Surrogate-model predictions

Compound; Functional; Remark; Result
R-3m LiPb(11-20) on top of Pm-3m KZnF₃(110); ML-estimated r²SCAN+rVV10; this method failed a lab check: work of separation; work per unit area to separate the interface into two free surfaces 0.74 J/m2
Pm-3m SrHg(100) on top of C2/m Al₂O₃(100); ML-estimated r²SCAN+rVV10; this method failed a lab check: work of separation; work per unit area to separate the interface into two free surfaces 0.64 J/m2
P212121 As2O5(100) on R-3m LiRhO2(10-14); ML-estimated r²SCAN+rVV10; -; work per unit area to separate the interface into two free surfaces 1.98 J/m2
Pm-3m TiRe(100) on top of Cmcm YGe(001); ML-estimated r²SCAN+rVV10; -; work per unit area to separate the interface into two free surfaces 3.46 J/m2
C2/c Ta6S(100) on Pm-3m YAg(110); ML-estimated r²SCAN+rVV10; -; work per unit area to separate the interface into two free surfaces 2.6 J/m2
P2₁/m ZrTe₃(001) on top of P-3m1 BaMg₂Sb₂(0001); ML-estimated r²SCAN+rVV10; this method failed a lab check: work of separation; work per unit area to separate the interface into two free surfaces 0.54 J/m2
R-3m Bi3Se4(0001) on I-42m Cu2CdSnTe4(101); ML-estimated r²SCAN+rVV10; this method failed a lab check: work of separation; work per unit area to separate the interface into two free surfaces 0.37 J/m2
Fm-3m YB₁₂(110) on top of Fm-3m NiSi₂(110); ML-estimated r²SCAN+rVV10; -; work per unit area to separate the interface into two free surfaces 3.33 J/m2
P4₂/mnm RuO₂(110) on top of Fm-3m LaP(100); ML-estimated r²SCAN+rVV10; this method failed a lab check: work of separation; work per unit area to separate the interface into two free surfaces 1.93 J/m2
Pm-3m LiTl(100) on Im-3m W(100); ML-estimated r²SCAN+rVV10; -; work per unit area to separate the interface into two free surfaces 2.63 J/m2
I4/mmm Gd2BiO2(001) on I-42d CuInTe2(110); ML-estimated r²SCAN+rVV10; this method failed a lab check: work of separation; work per unit area to separate the interface into two free surfaces 1.79 J/m2
Fm-3m TiC(100) on top of I4/mmm TaNi₂(110); ML-estimated r²SCAN+rVV10; -; work per unit area to separate the interface into two free surfaces 3.44 J/m2
Pnma NiSi(001) on top of Pbcm CaNb₂O₄(011); ML-estimated r²SCAN+rVV10; this method failed a lab check: work of separation; work per unit area to separate the interface into two free surfaces 2.51 J/m2
Imma BaAg₂(121) on top of Pbcn MgNb₂O₆(100); ML-estimated r²SCAN+rVV10; this method failed a lab check: work of separation; work per unit area to separate the interface into two free surfaces 1.78 J/m2
Pm-3m Ti₃InN(110) on top of I4/mcm W₅Si₃(110); ML-estimated r²SCAN+rVV10; -; work per unit area to separate the interface into two free surfaces 4.35 J/m2
R-3m HgIn(10-14) on Pm-3m YbHg(100); ML-estimated r²SCAN+rVV10; -; work per unit area to separate the interface into two free surfaces 2.19 J/m2
P6₃/mcm Hf₅Al₃N(0001) on top of Pm-3m NiAl(110); ML-estimated r²SCAN+rVV10; -; work per unit area to separate the interface into two free surfaces 3.35 J/m2
I4₁md NbP(101) on top of R-3m YOF(01-12); ML-estimated r²SCAN+rVV10; this method failed a lab check: work of separation; work per unit area to separate the interface into two free surfaces 0.92 J/m2
Cmcm YSi(010) on top of P-3m1 MgAl₂C₂(0001); ML-estimated r²SCAN+rVV10; this method failed a lab check: work of separation; work per unit area to separate the interface into two free surfaces 1.43 J/m2
P6/mmm NbB₂(0001) on top of Pnnm InS(100); ML-estimated r²SCAN+rVV10; this method failed a lab check: work of separation; work per unit area to separate the interface into two free surfaces 2.92 J/m2
P6₃/mmc Lu(10-10) on top of Fm-3m CaO(100); ML-estimated r²SCAN+rVV10; this method failed a lab check: work of separation; work per unit area to separate the interface into two free surfaces 1.47 J/m2
I4/mmm WSi₂(001) on top of Pm-3m CuAu₃(110); ML-estimated r²SCAN+rVV10; -; work per unit area to separate the interface into two free surfaces 2.86 J/m2
Fm-3m Al(111) on top of I4₁/amd Sn(101); ML-estimated r²SCAN+rVV10; -; work per unit area to separate the interface into two free surfaces 1.28 J/m2
Nb(110) on TiO2-ended SrTiO3(001) (cubic perovskite structure); ML-estimated r²SCAN+rVV10; this method failed a lab check: a work of adhesion's change between two substrates; reversible work per unit area to separate the interface into two free surfaces 2.76 J/m2